Machine-learning estimates, not calculations

Calculations on hexagonal Zr5Si3 (0001)/hexagonal Pt2Si3 (0001) with ML-estimated r2SCAN+rVV10 yield an interface separation energy of 3.33 J m⁻².

Calculations on AlB2-type ThNi2 (0001)/cubic BeS (100) with ML-estimated r2SCAN+rVV10 (remark: this method failed a lab check: work of separation) yield an interface separation energy of 1.98 J m⁻².

Calculations on tetragonal CuAl2 (101)/cubic ZnAl2O4 (110) with ML-estimated r2SCAN+rVV10 (remark: this method failed a lab check: work of separation) yield an interface separation energy of 1.48 J m⁻².

Calculations on orthorhombic Ta3S2 (010)/orthorhombic CoGe2 (201) with ML-estimated r2SCAN+rVV10 yield an interface separation energy of 0.69 J m⁻².

With ML-estimated r2SCAN+rVV10, we obtain for orthorhombic V2C (111)/hexagonal PtSb (10-11) an interface separation energy of 3.41 J m⁻².

Calculations on tetragonal CuGaSe2 (110)/mullite-type Bi2Al4O9 (100) with ML-estimated r2SCAN+rVV10 yield an interface separation energy of 0.5 J m⁻².

With ML-estimated r2SCAN+rVV10, we obtain for fluorite-type DyH2 (110)/cementite-type Cr3C (010) an interface separation energy of 2.91 J m⁻².

Calculations on a Pd (111)/rock salt-type BaO (110) stack with ML-estimated r2SCAN+rVV10 (remark: this method failed a lab check: a work of adhesion's change between two substrates) yield a work of interfacial separation per unit area of 1.4 J m⁻².